Machine-learning estimates, not calculations

surrogate r²SCAN+rVV10 predicts that a La4Ti3O12 (10-14)/GaP (100) junction has a separation work of 1.37 J m-2.

surrogate r²SCAN+rVV10 predicts that Al(001) on MgWO4(−111) (wolframite structure) (remark: this method failed a lab check: a work of adhesion's change between two substrates) has an ideal work of separation (W_sep) of 1.26 J m-2.

surrogate r²SCAN+rVV10 gives a PbS (100)/AgLaOS (102) junction a separation work of 0.98 J m-2.

surrogate r²SCAN+rVV10 gives P-3m1 Ba3MgNb2O9(0001) on R-3 CaPdF6(01-12) a separation work of 1.07 J m-2.